Estimated by a model fitted to DFT

h-BN, (C_B + Re_B) complex by estimated HSE06 hybrid DFT (remark: shallow levels aren't counted) -> (3+/2+) level relative to the valence band maximum 0.82 eV
monoclinic HfO2 (P21/c), Cu on Hf's site next to Sr on Hf's site by ML-HSE06 hybrid DFT (remark: shallow levels aren't counted) -> (4−/5−) level relative to the valence band maximum 3.79 eV
rutile (TiO2), (Sn_Ti + Ti_i) complex by ML-HSE06 hybrid DFT (remark: shallow levels aren't counted) -> (4+/3+) level relative to the valence band maximum 2.63 eV
HfSiO4 (I41/amd), Mo on Hf's site next to interstitial Na by estimated HSE06 hybrid DFT (remark: shallow levels aren't counted) -> (−/2−) level relative to the valence band maximum 6.21 eV